Machine-learning estimates, not calculations

| Compound | Functional | Remark | Work of separation [J/m²] |
|---|---|---|---|
| LaPt2 (110) grown on Ti2GaN (0001) | surrogate r2SCAN+rVV10 | - | 4.1 |
| GaSb (110) grown on CoSb3 (110) | surrogate r2SCAN+rVV10 | - | 1.3 |
| RbTmO2 (0001) grown on BiTaO4 (010) | surrogate r2SCAN+rVV10 | - | 0.7 |
| Nb4N5 (100) grown on Al (100) | surrogate r2SCAN+rVV10 | - | 2 |
| Rb2TeCl6 (100) grown on Bi12SiO20 (100) | surrogate r2SCAN+rVV10 | - | 0.4 |
| Pa (110) grown on CuAlS2 (101) | surrogate r2SCAN+rVV10 | this method failed a lab check: work of separation | 2.2 |
| MgSiAs2 (101) grown on GaSb (100) | surrogate r2SCAN+rVV10 | - | 1.2 |
| FeAl3Si2 (110) grown on Mo3B2 (110) | surrogate r2SCAN+rVV10 | - | 4.4 |
| NiSb (10-11) grown on Cu2S (101) | surrogate r2SCAN+rVV10 | this method failed a lab check: work of separation | 1.7 |
| W2B (001) grown on CaTiO3 (010) | surrogate r2SCAN+rVV10 | this method failed a lab check: work of separation | 3.8 |
| CoGa3 (100) grown on TiB (001) | surrogate r2SCAN+rVV10 | - | 4 |
| Nb3B4 (001) grown on Pd (111) | surrogate r2SCAN+rVV10 | - | 5.1 |